Machine-learning estimates for materials that may not exist (not calculations).

formula & space group & system & theory & remark & result \\
\hline
trigonal tungsten dioxide & P3m1 & Te incorporated on the O sublattice (Te$_{O}$), growth conditions most conducive to defect formation & ML-r2SCAN+rVV10 with HSE06 band edges & further charges may be stable & ΔH$_f$ (E$_F$ = E$_{VBM}$ + E$_g$/2) 2.97 eV \\
tetragonal SnZnCuAgTe$_4$ & I-4 & Zn-on-Cu antisite (Zn$_{Cu}$), growth conditions most conducive to defect formation & ML-r2SCAN+rVV10 with HSE06 band edges & further charges may be stable & ΔH$_f$ (E$_F$ = E$_{VBM}$ + E$_g$/2) 0.34 eV \\
orthorhombic Al$_2$In$_3$Ga$_4$N$_9$ (aluminum indium gallium nitride) & Pnnm & missing N atom (v$_{N}$), growth conditions most conducive to defect formation & ML-r2SCAN with HSE06 band edges & further charges may be stable & ΔH$_f$ (E$_F$ = E$_{VBM}$ + E$_g$/2) 0.93 eV \\
monoclinic KTlCdBr$_4$ (potassium thallium cadmium bromide) & P2$_1$/m & H in an interstitial position (H$_{i}$) & an ML model of the study of a defect (r2SCAN+rVV10, against HSE06's band edges) & further charges may be stable & energy of formation of the defect with the Fermi energy at the gap centre, in the growth limit that favours it 1.86 eV \\
monoclinic Sc$_2$Ti$_2$O$_7$ (scandium titanium oxide) & C2/m & N incorporated on the O sublattice (N$_{O}$) & an ML model of the study of a defect (r2SCAN, against HSE06's band edges) & further charges may be stable & energy of formation of the defect with the Fermi energy at the gap centre, in the growth limit that favours it 2.24 eV \\
cubic AcAlO$_3$ (actinium aluminum oxide) & Pm-3m & Li in an interstitial position (Li$_{i}$), growth conditions most conducive to defect formation & ML-r2SCAN with HSE06 band edges & further charges may be stable & ΔH$_f$ (E$_F$ = E$_{VBM}$ + E$_g$/2) 1.69 eV \\
paraelectric tin thiohypodiphosphate & - & Ge incorporated on the S sublattice (Ge$_{S}$), growth conditions most conducive to defect formation & ML-r2SCAN+rVV10 with HSE06 band edges & further charges may be stable & ΔH$_f$ (E$_F$ = E$_{VBM}$ + E$_g$/2) 1.61 eV \\
Cs3RbMo2O8 & P-3m1 & Sb on Mo's site & an ML model of the study of a defect (r2SCAN, against HSE06's band edges) & further charges may be stable & energy of formation of the defect with the Fermi energy at the gap centre, in the growth limit that favours it 1.22 eV \\
monoclinic lutetium tantalate & P2/c & N incorporated on the O sublattice (N$_{O}$) & an ML model of the study of a defect (r2SCAN, against HSE06's band edges) & further charges may be stable & energy of formation of the defect with the Fermi energy at the gap centre, in the growth limit that favours it 1.37 eV \\
monoclinic GaCuTeSe & Cc & Mg incorporated on the Cu sublattice (Mg$_{Cu}$), growth conditions most conducive to defect formation & ML-r2SCAN+rVV10 with HSE06 band edges & further charges may be stable & ΔH$_f$ (E$_F$ = E$_{VBM}$ + E$_g$/2) 0.82 eV \\
cubic ordered In$_{0.75}$Al$_{0.25}$P & P-43m & F in an interstitial position (F$_{i}$) & an ML model of the study of a defect (r2SCAN, against HSE06's band edges) & further charges may be stable & energy of formation of the defect with the Fermi energy at the gap centre, in the growth limit that favours it 1.76 eV \\
triclinic ordered Al$_{0.75}$In$_{0.25}$Sb$_{0.5}$As$_{0.5}$ & P-1 & C incorporated on the As sublattice (C$_{As}$), growth conditions most conducive to defect formation & ML-r2SCAN+rVV10 with HSE06 band edges & further charges may be stable & ΔH$_f$ (E$_F$ = E$_{VBM}$ + E$_g$/2) 1.38 eV \\
YB3O6 & Ibam & Ge on B's site, in the growth that favours it most & ML-r2SCAN with HSE06 band edges & further charges may be stable & ΔH$_f$ (E$_F$ = E$_{VBM}$ + E$_g$/2) 1.95 eV \\
Y7BiSe4S8 & P2/c & N on S's site & an ML model of the study of a defect (r2SCAN, against HSE06's band edges) & further charges may be stable & energy of formation of the defect with the Fermi energy at the gap centre, in the growth limit that favours it 1.78 eV \\
thortveitite-type In2Si2O7 & - & Er at the In position, in the growth that favours it most & ML-r2SCAN with HSE06 band edges & further charges may be stable & ΔH$_f$ (E$_F$ = E$_{VBM}$ + E$_g$/2) 0.14 eV \\
tetragonal CuSrSeF & P4/nmm & Mg incorporated on the Cu sublattice (Mg$_{Cu}$), growth conditions most conducive to defect formation & ML-r2SCAN with HSE06 band edges & further charges may be stable & ΔH$_f$ (E$_F$ = E$_{VBM}$ + E$_g$/2) 1.95 eV \\
orthorhombic phosphorus & Cmce & Li in an interstitial position (Li$_{i}$), growth conditions most conducive to defect formation & ML-r2SCAN+rVV10 with HSE06 band edges & further charges may be stable & ΔH$_f$ (E$_F$ = E$_{VBM}$ + E$_g$/2) 0.94 eV \\
MgCd3Te4 & P-43m & interstitial O & an ML model of the study of a defect (r2SCAN+rVV10, against HSE06's band edges) & further charges may be stable & energy of formation of the defect with the Fermi energy at the gap centre, in the growth limit that favours it 2.94 eV \\
rhombohedral ordered Mg$_{0.5}$Cd$_{0.5}$S & R3m & S-on-Cd antisite (S$_{Cd}$), growth conditions most conducive to defect formation & ML-r2SCAN+rVV10 with HSE06 band edges & further charges may be stable & ΔH$_f$ (E$_F$ = E$_{VBM}$ + E$_g$/2) 2.29 eV \\
Cs2Ce2SeS3 & P3m1, no. 156 & Se on the Ce site, in the growth that favours it most & ML-r2SCAN+rVV10 with HSE06 band edges & further charges may be stable & ΔH$_f$ (E$_F$ = E$_{VBM}$ + E$_g$/2) 2.25 eV \\
half-Heusler RuTaSb & - & S incorporated on the Sb sublattice (S$_{Sb}$), growth conditions most conducive to defect formation & ML-r2SCAN with HSE06 band edges & further charges may be stable & ΔH$_f$ (E$_F$ = E$_{VBM}$ + E$_g$/2) 2.02 eV \\
orthorhombic Cu$_2$MoO$_4$ (copper molybdenum oxide) & Fddd & H in an interstitial position (H$_{i}$) & an ML model of the study of a defect (r2SCAN, against HSE06's band edges, with one trapped carrier's self-interaction removed) & further charges may be stable & energy of formation of the defect with the Fermi energy at the gap centre, in the growth limit that favours it 1.42 eV \\
Bi2Ge2O7 & I-42d & Ca on Bi's site & an ML model of the study of a defect (r2SCAN, against HSE06's band edges, with one trapped carrier's self-interaction removed) & further charges may be stable & energy of formation of the defect with the Fermi energy at the gap centre, in the growth limit that favours it -0.16 eV \\
tetragonal PbSrSIF & P4/nmm & H in an interstitial position (H$_{i}$) & an ML model of the study of a defect (r2SCAN, against HSE06's band edges) & further charges may be stable & energy of formation of the defect with the Fermi energy at the gap centre, in the growth limit that favours it 1.54 eV \\
Sc2Se3 & Cc & Sc on Se's site, in the growth that favours it most & ML-r2SCAN+rVV10 with HSE06 band edges & further charges may be stable & ΔH$_f$ (E$_F$ = E$_{VBM}$ + E$_g$/2) 1.96 eV \\
monoclinic phosphoric acid & P2$_1$/c & H-on-P antisite (H$_{P}$), growth conditions most conducive to defect formation & ML-r2SCAN with HSE06 band edges & further charges may be stable & ΔH$_f$ (E$_F$ = E$_{VBM}$ + E$_g$/2) 2.87 eV \\
tetragonal ordered Cd$_{0.5}$Zn$_{0.5}$Te & I-42d & Si incorporated on the Te sublattice (Si$_{Te}$) & an ML model of the study of a defect (r2SCAN+rVV10, against HSE06's band edges) & further charges may be stable & energy of formation of the defect with the Fermi energy at the gap centre, in the growth limit that favours it 2.04 eV \\
tetragonal BaO$_3$ (barium oxide) & P-42$_1$m & missing O atom (v$_{O}$), growth conditions most conducive to defect formation & ML-r2SCAN+rVV10 with HSE06 band edges & further charges may be stable & ΔH$_f$ (E$_F$ = E$_{VBM}$ + E$_g$/2) 0.38 eV \\
GaAlSb2 & I-42d & N on Sb's site, in the growth that favours it most & ML-r2SCAN with HSE06 band edges & further charges may be stable & ΔH$_f$ (E$_F$ = E$_{VBM}$ + E$_g$/2) 3.08 eV \\
tetragonal ordered MgSn$_{0.5}$Si$_{0.5}$P$_2$ & I-4 & N incorporated on the Si sublattice (N$_{Si}$), growth conditions most conducive to defect formation & ML-r2SCAN with HSE06 band edges & further charges may be stable & ΔH$_f$ (E$_F$ = E$_{VBM}$ + E$_g$/2) 3.47 eV \\
monoclinic ordered AgAlTe$_{0.5}$Se$_{1.5}$ & C2 & Cl in an interstitial position (Cl$_{i}$), growth conditions most conducive to defect formation & ML-r2SCAN+rVV10 with HSE06 band edges & further charges may be stable & ΔH$_f$ (E$_F$ = E$_{VBM}$ + E$_g$/2) 2.12 eV \\
Sr2SiO4 & P21/c & Ca on Sr's site, in the growth that favours it most & ML-r2SCAN with HSE06 band edges & further charges may be stable & ΔH$_f$ (E$_F$ = E$_{VBM}$ + E$_g$/2) 0.12 eV \\